Estimated by a model fitted to DFT

formula; space group; system; functional; remark; result
wurtzite aluminium nitride; P63mc; defect pair of a S dopant on a N site and an Y dopant on an Al site; surrogate DFT-HSE06; -; binding energy (neutral defects, energy cost of separating the pair) 0.17 eV
orthorhombic yttrium(III) fluoride; -; Ba hopping between interstitial positions, charge state +2; ML-predicted DFT-r2SCAN; -; migration barrier 1.62 eV
monoclinic zirconium(IV) oxide; P21/c; defect pair of a Ga dopant on a Zr site and an In dopant on a Zr site; ML-estimated DFT-HSE06; shallow levels aren't counted; (+/0) defect level above the top of the valence band 0.42 eV
low quartz (silicon(IV) oxide); -; defect pair of a Br dopant on an O site and a Br dopant on an O site; ML-predicted DFT-HSE06; shallow levels aren't counted; (0/2-) defect level below the bottom of the conduction band 1.07 eV
zinc-blende aluminium arsenide; -; Mo hopping between interstitial positions, charge state +1; surrogate DFT-HSE06; -; migration barrier 1.66 eV
theta-aluminum(III) oxide; -; defect pair of a Li dopant on an Al site and a Ta dopant on an Al site; ML-estimated DFT-HSE06; -; binding energy ((Li_{Al}-Ta_{Al})⁰ from Li_{Al}²⁻ + Ta_{Al}²⁺, energy cost of separating the pair) 2.3 eV
bixbyite diindium trioxide; Ia-3; defect pair of a Sn dopant on an In site and interstitial Cu; ML-DFT-HSE06; -; binding energy ((Sn_{In}-Cu_{i})³⁺ from Sn_{In}⁺ + Cu_{i}²⁺, energy cost of separating the pair) -0.75 eV
2H-moly disulfide; P63/mmc; defect pair of a Ga dopant on a S site and a vacant S site; surrogate DFT-HSE06; shallow levels aren't counted; (-/2-) defect level below the bottom of the conduction band 0.21 eV
anatase titanium(IV) oxide; -; Ru hopping between interstitial positions, charge state 0; ML-estimated DFT-HSE06; -; migration barrier 1.54 eV
monoclinic hafnium(IV) oxide; P21/c; defect pair of a F dopant on an O site and a Na dopant on a Hf site; surrogate DFT-HSE06; shallow levels aren't counted; (+/0) defect level above the top of the valence band 0.61 eV
diamond cubic Si; Fd-3m; interstitial C next to interstitial Mn; ML-DFT-HSE06; -; binding energy ((C_{i}-Mn_{i})⁻ from C_{i}⁻ + Mn_{i}⁰, energy cost of separating the pair) 2.23 eV
diamond-cubic Ge; Fd-3m; Li on Ge's site next to Sb on Ge's site; ML-DFT-HSE06; shallow levels aren't counted; (0/2-) defect level below the bottom of the conduction band 0.46 eV